{"compound": "GaP0.5Sb0.5/Al0.875Ga0.125As0.6875Sb0.3125 on GaAs(001)", "method": "ML-HSE06 with spin–orbit coupling", "remark": "this method failed a lab check", "E_v(GaP0.5Sb0.5) - E_v(Al0.875Ga0.125As0.6875Sb0.3125) [eV]": 0.3}
{"compound": "In0.3125Al0.6875P/In0.1875Al0.8125As on GaAs(001)", "method": "ML-HSE06 with spin–orbit coupling", "remark": "this method failed a lab check", "E_v(In0.3125Al0.6875P) - E_v(In0.1875Al0.8125As) [eV]": -0.4}
{"compound": "Ga0.9375Al0.0625Sb/GaSb0.875P0.125 heterojunction grown on GaSb(110)", "method": "ML-HSE06 with spin–orbit coupling", "remark": "this method failed a lab check", "E_v(Al0.0625Ga0.9375Sb) - E_v(GaP0.125Sb0.875) [eV]": 0.0}
{"compound": "Ga0.8125Al0.1875N/Zn0.6875Mg0.3125O heterojunction grown on AlN(0001)", "method": "ML-HSE06 with spin–orbit coupling", "remark": "this method failed a lab check", "E_v(Al0.1875Ga0.8125N) - E_v(Mg0.3125Zn0.6875O) [eV]": 0.0}
{"compound": "In0.5Al0.5As0.6875Sb0.3125/GaAs0.3125Sb0.6875 on InP(001)", "method": "ML-HSE06 with spin–orbit coupling", "remark": "this method failed a lab check", "E_v(In0.5Al0.5As0.6875Sb0.3125) - E_v(GaAs0.3125Sb0.6875) [eV]": -0.4}
{"compound": "Cd0.6875Hg0.3125S/Ga0.3125Al0.6875As heterojunction grown on InP(001)", "method": "ML-HSE06 with spin–orbit coupling", "remark": "this method failed a lab check", "E_v(Hg0.3125Cd0.6875S) - E_v(Al0.6875Ga0.3125As) [eV]": -0.9}
{"compound": "In0.25Al0.5625Ga0.1875As/Cd0.3125Mg0.6875Se0.5Te0.5 heterojunction grown on CdSe(001)", "method": "ML-HSE06 with spin–orbit coupling", "remark": "this method failed a lab check", "E_v(In0.25Al0.5625Ga0.1875As) - E_v(Cd0.3125Mg0.6875Se0.5Te0.5) [eV]": 0.7}
{"compound": "GaSb/Ge0.875Si0.125 heterojunction grown on GaAs(110)", "method": "ML-HSE06 with spin–orbit coupling", "remark": "this method failed a lab check", "E_v(GaSb) - E_v(Si0.125Ge0.875) [eV]": 0.6}
{"compound": "Zn0.375Cd0.625Se/In0.375Al0.625As0.9375Sb0.0625 on In0.625Al0.375As(001)", "method": "ML-HSE06 with spin–orbit coupling", "remark": "this method failed a lab check", "E_v(Zn0.375Cd0.625Se) - E_v(In0.375Al0.625As0.9375Sb0.0625) [eV]": -0.7}
{"compound": "In0.625Al0.375As0.75Sb0.25/Hg0.3125Zn0.6875Se0.125Te0.875 heterojunction grown on GaAs0.1875Sb0.8125(001)", "method": "ML-HSE06 with spin–orbit coupling", "remark": "this method failed a lab check", "E_v(In0.625Al0.375As0.75Sb0.25) - E_v(Hg0.3125Zn0.6875Se0.125Te0.875) [eV]": -0.1}
{"compound": "In0.3125Ga0.6875As/Si0.03125Ge0.96875 on InP(001)", "method": "ML-HSE06 with spin–orbit coupling", "remark": "this method failed a lab check", "E_v(In0.3125Ga0.6875As) - E_v(Si0.03125Ge0.96875) [eV]": -0.6}
{"compound": "CdS0.375Se0.625/In0.5Al0.5As0.5Sb0.5 on In0.8125Al0.1875As(001)", "method": "ML-HSE06 with spin–orbit coupling", "remark": "this method failed a lab check", "E_v(CdS0.375Se0.625) - E_v(In0.5Al0.5As0.5Sb0.5) [eV]": -1.2}
{"compound": "In0.5Al0.1875Ga0.3125As/Zn0.1875Cd0.8125S0.9375Se0.0625 on GaSb(001)", "method": "ML-HSE06 with spin–orbit coupling", "remark": "this method failed a lab check", "E_v(In0.5Al0.1875Ga0.3125As) - E_v(Zn0.1875Cd0.8125S0.9375Se0.0625) [eV]": 1.1}
{"compound": "ZnSe/Mg0.5Zn0.5Se heterojunction grown on AlP(001)", "method": "ML-HSE06 with spin–orbit coupling", "remark": "this method failed a lab check", "E_v(ZnSe) - E_v(Zn0.5Mg0.5Se) [eV]": 0.4}
{"compound": "In0.6875Ga0.3125P/In0.8125Al0.1875As on GaAs(001)", "method": "ML-HSE06 with spin–orbit coupling", "remark": "this method failed a lab check", "E_v(In0.6875Ga0.3125P) - E_v(In0.8125Al0.1875As) [eV]": -0.6}
{"compound": "InP0.8125As0.1875/Ge heterojunction grown on GaAs(001)", "method": "ML-HSE06 with spin–orbit coupling", "remark": "this method failed a lab check", "E_v(InAs0.1875P0.8125) - E_v(Ge) [eV]": -0.7}
{"compound": "In0.4375Al0.5625As0.4375Sb0.5625/InSb0.25As0.75 heterojunction grown on GaSb(001)", "method": "ML-HSE06 with spin–orbit coupling", "remark": "this method failed a lab check", "E_v(In0.4375Al0.5625As0.4375Sb0.5625) - E_v(InAs0.75Sb0.25) [eV]": -0.1}
{"compound": "InSb/InAs on InAs0.75Sb0.25(001)", "method": "ML-HSE06 with spin–orbit coupling", "remark": "this method failed a lab check", "E_v(InSb) - E_v(InAs) [eV]": 0.7}
{"compound": "Ga0.25Al0.75N/In0.0625Al0.6875Ga0.25N heterojunction grown on AlN(0001)", "method": "ML-HSE06 with spin–orbit coupling", "remark": "this method failed a lab check", "E_v(Al0.75Ga0.25N) - E_v(In0.0625Al0.6875Ga0.25N) [eV]": -0.3}
{"compound": "Ge0.46875Si0.53125/Ge0.15625Si0.84375 heterojunction grown on Si0.5Ge0.5(001)", "method": "ML-HSE06 with spin–orbit coupling", "remark": "this method failed a lab check", "E_v(Si0.53125Ge0.46875) - E_v(Si0.84375Ge0.15625) [eV]": 0.2}
{"compound": "GaSb0.3125As0.6875/Cd0.0625Zn0.9375Se heterojunction grown on In0.6875Ga0.3125P(001)", "method": "ML-HSE06 with spin–orbit coupling", "remark": "this method failed a lab check", "E_v(GaAs0.6875Sb0.3125) - E_v(Zn0.9375Cd0.0625Se) [eV]": 1.2}
{"compound": "Si0.84375Ge0.15625/Si0.9375Sn0.0625 on Ge(110)", "method": "ML-HSE06 with spin–orbit coupling", "remark": "this method failed a lab check", "E_v(Si0.84375Ge0.15625) - E_v(Si0.9375Sn0.0625) [eV]": 0.0}
{"compound": "Al0.625Ga0.375As/Al0.0625Ga0.9375As0.75Sb0.25 on Ge(110)", "method": "ML-HSE06 with spin–orbit coupling", "remark": "this method failed a lab check", "E_v(Al0.625Ga0.375As) - E_v(Al0.0625Ga0.9375As0.75Sb0.25) [eV]": -0.7}
{"compound": "GaP0.3125As0.6875/GaAs heterojunction grown on Ge(110)", "method": "ML-HSE06 with spin–orbit coupling", "remark": "this method failed a lab check", "E_v(GaAs0.6875P0.3125) - E_v(GaAs) [eV]": -0.1}
{"compound": "Ga0.75In0.25N/Ga0.1875Al0.8125N heterojunction grown on GaN(0001)", "method": "ML-HSE06 with spin–orbit coupling", "remark": "this method failed a lab check", "E_v(In0.25Ga0.75N) - E_v(Al0.8125Ga0.1875N) [eV]": 0.8}
{"compound": "GaAs0.0625Sb0.9375/GaAs0.25Sb0.75 on GaSb(001)", "method": "ML-HSE06 with spin–orbit coupling", "remark": "this method failed a lab check", "E_v(GaAs0.0625Sb0.9375) - E_v(GaAs0.25Sb0.75) [eV]": 0.0}
{"compound": "In0.5Ga0.5As/AlAs0.5Sb0.5 on InP(001)", "method": "ML-HSE06 with spin–orbit coupling", "remark": "this method failed a lab check", "E_v(In0.5Ga0.5As) - E_v(AlAs0.5Sb0.5) [eV]": 0.1}
{"compound": "In0.25Al0.125Ga0.625N/Ga0.5625Al0.4375N heterojunction grown on AlN(0001)", "method": "ML-HSE06 with spin–orbit coupling", "remark": "this method failed a lab check", "E_v(In0.25Al0.125Ga0.625N) - E_v(Al0.4375Ga0.5625N) [eV]": 0.6}
{"compound": "Ga0.5Al0.5As/InP heterojunction grown on InP(001)", "method": "ML-HSE06 with spin–orbit coupling", "remark": "this method failed a lab check", "E_v(Al0.5Ga0.5As) - E_v(InP) [eV]": 0.3}
{"compound": "Al0.25Ga0.75As/Al0.1875Ga0.8125As0.75P0.25 on In0.125Ga0.875P(110)", "method": "ML-HSE06 with spin–orbit coupling", "remark": "this method failed a lab check", "E_v(Al0.25Ga0.75As) - E_v(Al0.1875Ga0.8125As0.75P0.25) [eV]": 0.1}
{"compound": "AlSb0.625P0.375/In0.1875Al0.8125As0.25Sb0.75 heterojunction grown on GaSb(110)", "method": "ML-HSE06 with spin–orbit coupling", "remark": "this method failed a lab check", "E_v(AlP0.375Sb0.625) - E_v(In0.1875Al0.8125As0.25Sb0.75) [eV]": -0.1}
{"compound": "Ga0.125In0.875As/Al0.625In0.375As heterojunction grown on GaAs(001)", "method": "ML-HSE06 with spin–orbit coupling", "remark": "this method failed a lab check", "E_v(In0.875Ga0.125As) - E_v(In0.375Al0.625As) [eV]": 0.5}